According to ML-r2SCAN, a stack with a mixed oxide of zirconium (75%) and niobium (25%) between amorphous SiO$_2$ and amorphous HfO$_2$ (remark: a learned potential made the glass; this method failed a lab check; the HfO2 is largely crystalline) has a ΔV$_{th}$ of -0.087 V.
At the ML-r2SCAN level, a stack with a mixed oxide of niobium (50%) and tellurium (50%) between amorphous SiO$_2$ and amorphous HfO$_2$ (remark: a learned potential made the glass; this method failed a lab check; the HfO2 is largely crystalline) shows a ΔV$_{th}$ of -0.635 V.